{"compound": "Ba4MoWO10", "space_group": "R3m", "method": "ML-HSE06", "estimated bandgap energy [eV]": 4.06}
{"compound": "ordered RbGdTe1.5S0.5", "space_group": "P3m1, trigonal", "method": "ML-HSE06", "estimated bandgap energy [eV]": 1.90}
{"compound": "SiAsS", "space_group": "Pnna, orthorhombic", "method": "ML-HSE06", "estimated bandgap energy [eV]": 2.88}
{"compound": "Cs10Nb2Pb5Sn4S8", "space_group": "I-4, tetragonal", "method": "ML-HSE06", "estimated bandgap energy [eV]": 1.46}
{"compound": "MgThN2", "space_group": "P3m1, trigonal", "method": "ML-HSE06", "estimated bandgap energy [eV]": 3.14}
{"compound": "BaMo2O6", "space_group": "R3m, rhombohedral", "method": "ML-HSE06", "estimated bandgap energy [eV]": 0.84}
{"compound": "Zn2AuGaS4", "space_group": "Fmm2", "method": "ML-DD-RSH-CAM with spin-orbit coupling", "estimated bandgap energy [eV]": 2.78}
{"compound": "U2Nb12I9Br27", "space_group": "P-1", "method": "ML-HSE06", "estimated bandgap energy [eV]": 1.27}
{"compound": "Li2Ba4Sr3As6", "space_group": "Cmcm", "method": "ML-HSE06", "estimated bandgap energy [eV]": 0.97}
{"compound": "Sr3Lu4O9", "space_group": "R3", "method": "ML-DD-r2SCANH with spin-orbit coupling", "estimated bandgap energy [eV]": 6.00}
{"compound": "SrPt4O9", "space_group": "P2/c, monoclinic", "method": "ML-HSE06", "estimated bandgap energy [eV]": 2.47}
{"compound": "Ag3Cd6O6(BO3)", "space_group": "P-62m, hexagonal", "method": "ML-HSE06", "estimated bandgap energy [eV]": 0.79}